BiGaO3/AgTaO3 interface, coherently strained to (001)-oriented KTaO3 by an ML model of a dielectric-dependent hybrid + spin-orbit coupling (remark: this method failed a lab check) -> electron barrier from BiGaO3 into AgTaO3 0.03 eV
Na2Si3P3 in C2/m, monoclinic by ML-DFT-r2SCAN -> predicted Eg 1.58 eV